Within ML-r²SCAN+rVV10, amorphous In40Zn38Pb13Ga9 oxide (remark: a learned potential made the glass) is found to have a density of 6.6 g/cm³.
glassy Si$_{0.65}$Mg$_{0.28}$Al$_{0.07}$O$_{1.685}$ was studied in ML-r²SCAN+rVV10 (remark: a learned potential made the glass), where its density equals 2.5 g/cm³.
Within ML-r²SCAN, amorphous Ga32Cu30Ta28N10 (remark: a learned potential made the glass) is found to have a density of 10.7 g/cm³.
Within ML-r²SCAN+rVV10, glassy Ge$_{40}$P$_{24}$Se$_{36}$ (remark: a learned potential made the glass) is found to have a density of 4.3 g/cm³.
glassy Hf$_{0.73}$Al$_{0.2}$Zr$_{0.07}$O$_{1.9}$ was studied in ML-r²SCAN+rVV10 (remark: a learned potential made the glass), where its density equals 8.3 g/cm³.
Within ML-r²SCAN+rVV10, glassy Al$_{0.42}$Ti$_{0.41}$Si$_{0.17}$O$_{1.79}$ (remark: a learned potential made the glass) is found to have a density of 3.3 g/cm³.
glassy Sn$_{0.48}$Mg$_{0.27}$In$_{0.25}$O$_{1.605}$ was studied in ML-r²SCAN+rVV10 (remark: a learned potential made the glass), where its density equals 6.0 g/cm³.
Within ML-r²SCAN+rVV10, glassy Al$_{0.7}$Hf$_{0.13}$Si$_{0.09}$La$_{0.08}$O$_x$N$_y$ (N/(N+O) = 0.26) (remark: a learned potential made the glass) is found to have a density of 4.5 g/cm³.
Within ML-r²SCAN, melt-quenched amorphous Ni$_{60}$Si$_6$Ti$_{34}$ (remark: a learned potential made the glass) is found to have a density of 7.1 g/cm³.
glassy Ga$_{36}$Se$_{15}$Te$_{49}$ was studied in ML-r²SCAN+rVV10 (remark: a learned potential made the glass), where its density equals 5.2 g/cm³.
glassy As$_{56}$Ge$_7$Te$_{37}$ was studied in ML-r²SCAN+rVV10 (remark: a learned potential made the glass), where its density equals 5.2 g/cm³.
Within ML-r²SCAN+rVV10, glassy Ta$_{0.58}$Hf$_{0.35}$Al$_{0.07}$O$_{2.255}$ (remark: a learned potential made the glass) is found to have a density of 8.0 g/cm³.
Within ML-r²SCAN, melt-quenched amorphous B$_{37}$Fe$_{41}$Hf$_{22}$ (remark: a learned potential made the glass) is found to have a density of 9.7 g/cm³.
Within ML-r²SCAN+rVV10, glassy B$_{0.93}$Hf$_{0.07}$O$_{1.535}$ (remark: a learned potential made the glass) is found to have a density of 2.4 g/cm³.
Within ML-r²SCAN+rVV10, amorphous In68W24Zn8 oxide (remark: a learned potential made the glass) is found to have a density of 6.9 g/cm³.
Within ML-r²SCAN+rVV10, glassy Hf$_{0.52}$Zr$_{0.31}$Ti$_{0.17}$O$_2$ (remark: a learned potential made the glass) is found to have a density of 7.4 g/cm³.
Within ML-r²SCAN+rVV10, glassy As$_{16}$S$_{40}$Se$_{10}$Te$_{34}$ (remark: a learned potential made the glass) is found to have a density of 4.2 g/cm³.
glassy Ti$_{0.79}$Ba$_{0.21}$O$_{1.79}$ was studied in ML-r²SCAN+rVV10 (remark: a learned potential made the glass), where its density equals 4.3 g/cm³.
glassy Na$_{0.37}$Al$_{0.35}$Ta$_{0.18}$Sn$_{0.1}$O$_{1.36}$ was studied in ML-r²SCAN+rVV10 (remark: a learned potential made the glass), where its density equals 4.5 g/cm³.
Within ML-r²SCAN, amorphous Fe45Co46B9 (remark: a learned potential made the glass) is found to have a density of 8.1 g/cm³.
glassy Sn$_{0.67}$In$_{0.23}$Zn$_{0.1}$O$_{1.785}$ was studied in ML-r²SCAN+rVV10 (remark: a learned potential made the glass), where its density equals 6.6 g/cm³.
glassy La$_{0.5}$Zr$_{0.31}$Hf$_{0.19}$O$_x$N$_y$ (N/(N+O) = 0.23) was studied in ML-r²SCAN+rVV10 (remark: a learned potential made the glass), where its density equals 6.6 g/cm³.
Within ML-r²SCAN+rVV10, glassy As$_6$Te$_{94}$ (remark: a learned potential made the glass) is found to have a density of 5.7 g/cm³.
Within ML-r²SCAN+rVV10, glassy Hf$_{0.54}$Mg$_{0.19}$La$_{0.17}$Sr$_{0.1}$O$_{1.625}$ (remark: a learned potential made the glass) is found to have a density of 7.4 g/cm³.
Within ML-r²SCAN+rVV10, glassy As$_{61}$Bi$_{16}$Ge$_{11}$Se$_{12}$ (remark: a learned potential made the glass) is found to have a density of 5.5 g/cm³.
glassy Ta$_{0.54}$Hf$_{0.3}$Si$_{0.16}$O$_x$N$_y$ (N/(N+O) = 0.5) was studied in ML-r²SCAN+rVV10 (remark: a learned potential made the glass), where its density equals 8.6 g/cm³.
Within ML-r²SCAN+rVV10, amorphous Mo63P31Ti6 oxide (remark: a learned potential made the glass) is found to have a density of 4.0 g/cm³.
amorphous Sb3P32Te65 was studied in ML-r²SCAN+rVV10 (remark: a learned potential made the glass), where its density equals 5.1 g/cm³.
Within ML-r²SCAN+rVV10, amorphous In61Ga34Ni5 oxide (remark: a learned potential made the glass) is found to have a density of 6.3 g/cm³.
Within ML-r²SCAN+rVV10, Nb0.36Zn0.27Ga0.23Ge0.14Ox glass (remark: a learned potential made the glass) is found to have a density of 4.8 g/cm³.
amorphous Ni53Ti18Sr29 was studied in ML-r²SCAN (remark: a learned potential made the glass), where its density equals 5.1 g/cm³.
Within ML-r²SCAN+rVV10, glassy As$_6$Ge$_{16}$Se$_{78}$ (remark: a learned potential made the glass) is found to have a density of 4.2 g/cm³.